Estimated by a model fitted to DFT

[ML-r2SCAN+rVV10] tetragonal Fe2B(001)/hexagonal Yb3Si5(10-11) interface: work of separation (WoS) = 3.15 J m⁻²
[ML-r2SCAN+rVV10] orthorhombic SrBi2Ta2O9(100)/cubic GaP(100) interface: work of separation (WoS) = 1.84 J m⁻²
[ML-r2SCAN+rVV10] tetragonal Hf2Ge(211)/tetragonal CuInS2(101) interface (remark: this method failed a lab check: work of separation): work of separation (WoS) = 2.08 J m⁻²
[ML-r2SCAN+rVV10] Fm-3m NdSe(100) on Pnma Ni2Ge(100): work of separation (WoS) = 2 J m⁻²
[ML-r2SCAN+rVV10] tetragonal Pt2Si(101)/cubic RuAl(100) interface: work of separation (WoS) = 3.81 J m⁻²
[ML-r2SCAN+rVV10] tetragonal W2B(211)/cubic KH(100) interface (remark: this method failed a lab check: work of separation): work of separation (WoS) = 1.23 J m⁻²
[ML-r2SCAN+rVV10] tetragonal InGaAs2(001) [zincblende (100)]/tetragonal BaTiO3(100) interface: work of separation (WoS) = 1.27 J m⁻²
[ML-r2SCAN+rVV10] I4/mmm HfH2(101) on Fm-3m NbC(100): work of separation (WoS) = 2.1 J m⁻²
[ML-r2SCAN+rVV10] Pa-3 RuTe2(110) on F-43m HfPdSn(110): work of separation (WoS) = 2.59 J m⁻²
[ML-r2SCAN+rVV10] interface between Mg(0001) and Sb2O3(100) (valentinite type) (remark: this method failed a lab check: a work of adhesion's change between two substrates): interfacial cleavage energy = 0.34 J m⁻²
[ML-r2SCAN+rVV10] P63/mcm Zr5Ge3(10-10) on P21/c La2Si2O7(011) (remark: this method failed a lab check: work of separation): work of separation (WoS) = 1.65 J m⁻²
[ML-r2SCAN+rVV10] cubic NiAl(110)/cubic ThP(100) interface: work of separation (WoS) = 1.99 J m⁻²